# Surrogate-model predictions (not simulated directly)

crystal & space group & functional & Drude plasma frequency [eV] \\
\hline
CaZn$_2$Ge$_2$ & No. 139 & ML-r2SCAN & 4.43 \\
La$_2$Cu$_{15}$Zn$_2$ & No. 166 & ML-r2SCAN & 3.87 \\
Sc5Sn2S & I4/mcm & ML-r2SCAN & 1.93 \\
TmCoIn5 & P4/mmm & ML-r2SCAN & 4.39 \\
CaBaY2 & Fdd2 & ML-r2SCAN & 1.23 \\
BaUPd$_6$ & No. 123 & ML-r2SCAN & 3.02 \\
SrYV$_8$Ge$_6$ & No. 212 & ML-r2SCAN & 1.61 \\
BaCuAs2 & Fmm2 & ML-r2SCAN & 3.40 \\
BaMg$_4$P$_2$Pd$_7$Pt$_{18}$ & No. 166 & ML-r2SCAN & 2.98 \\
TbAgAl$_2$ & No. 63 & ML-r2SCAN & 3.86 \\
YHf2AlGaSi3 & P1 & ML-r2SCAN & 3.44 \\
Ca$_5$Hg$_3$ & No. 140 & ML-r2SCAN & 2.87 \\
Zr$_6$RhSn$_2$ & No. 189 & ML-r2SCAN & 3.61 \\
L21 Co$_2$CrAl & - & ML-r2SCAN & 2.75 \\
Ca$_2$La$_7$Sc$_4$Ga$_4$Ag$_5$ & No. 12 & ML-r2SCAN & 1.52 \\
CrPd$_6$Te & No. 123 & ML-r2SCAN & 2.97 \\